Estimates from a network trained on simulations for materials that may not exist (not simulated directly).

ML-DFT (r2SCAN) gives the cesium tantalum fluoride CsTaF6 (R-3) an electronic part of the relative permittivity (ε_el) of 2.09.
ML-r2SCAN with HSE06 band edges predicts that a fluorine substitutional on selenium (FSe) in cadmium calcium selenide CdCaSe2 (Pna2_1) (at the defect's most favorable μ limit) (remark: further charges may be stable) has a midgap formation energy of 1.03 eV.
ML-hybrid DFT (HSE06) predicts that Cl on O's site in YScO3 (P63cm) (remark: further charges may be stable) has a (0/+) defect level above the top of the valence band of 4.40 eV.
ML-HSE06+SOC predicts that Si0.875Sn0.125/In0.6875Al0.3125As on GaAs(001) (remark: this method failed a lab check) has a conduction band offset ΔE_c (positive if lower in Si0.875Sn0.125) of 0.16 eV.
ML-DFT (r2SCAN) predicts that the lanthanum aluminum nitride La3AlN4 (Pc) has an electronic part of the relative permittivity (ε_el) of 7.30.
ML-DFT (r2SCAN) gives Hf3ZrAl2 (P1) a plasma frequency ω_p of 2.44 eV.
ML-r2SCAN+U gives the barium zinc oxide Ba2ZnO3 (Immm) (remark: without LO-TO splitting) a maximum zone-center phonon frequency (no LO-TO splitting) of 497 cm^-1.
ML-r2SCAN with HSE06's shift gives a-Ge6In15S79 (remark: a learned potential made the glass; this method failed a lab check) an estimated E_Tauc of 2.05 eV.
ML-r2SCAN with hybrid band edges gives Si3Ge covered by a-SrO (remark: a learned potential made the glass; this method failed a lab check) a ΔE_c (SrO relative to Si3Ge) of 0.94 eV.
ML-hybrid DFT (HSE06) gives the yttrium tungsten oxide Y2W2O9 (Pmmn) an estimated energy band gap of 3.76 eV.
ML-r2SCAN with hybrid band edges gives GaN covered by a-Al0.8In0.2O1.5 (remark: a learned potential made the glass; this method failed a lab check) a ΔE_c (Al0.8In0.2O1.5 relative to GaN) of 0.77 eV.
ML-r2SCAN with HSE06 band edges gives PdCoO2 on GaN(0001) (remark: this method failed a lab check) an E_c − E_F at the interface of 0.63 eV.
ML-r2SCAN+rVV10 gives a (001)-oriented surface of francium scandium sulfide FrScS2 (P4/nmm) an ionization potential of 3.28 eV.
ML-DFT (r2SCAN) predicts that an isolated Mg impurity in fcc Cu has a solution energy referenced to the solute's elemental chemical potential of 0.07 eV.
ML-DFT (r2SCAN) gives Ba3Be2Si20N28 (Ibca) (at 300 K) a monoisotopic lattice thermal conductivity of 10.9 W/m-K.
ML-r2SCAN with HSE06's shift gives a-Hf0.42La0.27Al0.18Ti0.13O1.775 (remark: a learned potential made the glass; this method failed a lab check) an estimated E_Tauc of 4.56 eV.
ML-DFT (r2SCAN) gives a Mo/InGaP2(110) Schottky contact an interface energy per unit area of 0.98 J/m2.
ML-RPBE predicts that the Ti3Te2S2(101) surface (C2/m) has a RPBE adsorption energy of N of 0.25 eV.
ML-DFT (r2SCAN) gives B25Co10Fe52W13 metallic glass (remark: a learned potential made the glass; the modulus is about 15% above a fully relaxed glass's) a Young's modulus E of 198 GPa.
ML-DFT (r2SCAN) predicts that a-Si0.86Ta0.1Sc0.04OxNy (N/(N+O) = 0.1) (remark: a learned potential made the glass) has an estimated electronic gap counting tail states of 3.22 eV.
ML-DFT (r2SCAN) predicts that a (110)-oriented surface of strontium magnesium titanium oxide Sr2MgTi3O9 (P4/mmm) has an ionization potential of 6.46 eV.
ML-hybrid DFT (HSE06) predicts that Rb2CaI3Br (Immm) has an estimated energy band gap of 4.85 eV.
ML-r2SCAN with hybrid band edges, after melting in r2SCAN gives Ge covered by a-Tm0.9Hf0.1O1.55 (remark: this method failed a lab check; 4f levels left out) a ΔE_c (Tm0.9Hf0.1O1.55 relative to Ge) of 2.69 eV.
ML-r2SCAN+rVV10 gives the NaSbS2(10-11) surface (P-3m1) an ionization potential of 4.55 eV.
ML-DD-RSH-CAM predicts that N on O's site in Ag2ScRuO5 (P21/c) (remark: further charges may be stable) has a (−/0) defect level above the top of the valence band of 1.16 eV.
ML-r2SCAN+rVV10 gives ZnCd3Ag8Ge4Te4S12 (P-1) a B_0 of 48.0 GPa.
ML-DFT (r2SCAN) predicts that the Ir-Ag-In compound Ir5AgIn4 (P4/nmm) has an estimated energy band gap of 0.00 eV.
ML-r2SCAN with HSE06 band edges predicts that a dysprosium substitutional on zirconium (DyZr) in zirconium oxide ZrO2 (Pnma) (remark: further charges may be stable; 4f levels left out) has a (−/0) defect level above the top of the valence band of 0.62 eV.
ML-r2SCAN with HSE06 band edges gives a Ti3Pt/InAs(001) Schottky contact (remark: this method failed a lab check) an E_c − E_F at the interface of -0.39 eV.
ML-r2SCAN+rVV10 gives a-Hf0.64Y0.21Al0.15OxNy (N/(N+O) = 0.41) (remark: a learned potential made the glass) a Young's modulus E of 147 GPa.
ML-r2SCAN+rVV10 with HSE06 band edges predicts that P4/mmm MnPd(001) on Ia-3 La2O3(110) (remark: this method failed a lab check) has an E_c − E_F at the interface of 1.38 eV.
ML-DFT (r2SCAN) predicts that the Mn-Ni-Pd compound Mn2NiPd6 (P321) has an estimated energy band gap of 0.00 eV.